According to ML-r2SCAN meta-GGA, Ba3Si5MoC9 [R-3m] has a resistivity ρ at 300 K of 72 μΩ-cm.

According to ML-r2SCAN meta-GGA, a (001)-oriented intermetallic WRh₂Zn surface [I4/mmm, no. 139] has a work function φ of 4.34 eV.